# Surrogate-model predictions for possibly hypothetical materials

According to ML-r²SCAN+rVV10, TiN(001) on C-ended MoC(0001) (tungsten carbide structure) (remark: this method failed a lab check) has a work of interfacial separation per unit area of 4.31 J m⁻².